Surrogate-model predictions

Compound; Symmetry; System; Theory; Result
α-Al2O3; R-3c; molybdenum in place of one aluminum atom beside gallium substituting for oxygen; surrogate HSE06; binding energy of the complex formed via Ga_O(+5) + Mo_Al(+3) → Ga_O–Mo_Al(+8) -3.5 eV
beta-Si3N4; -; vanadium at an interstitial site paired with a Sb atom occupying a Si lattice site; ML-estimated HSE06; E_b (Sb_{Si}⁺¹ + vanadium_{i}⁺¹ ⇌ (Sb_{Si}-vanadium_{i})⁺², energy cost of separating the pair) -0.32 eV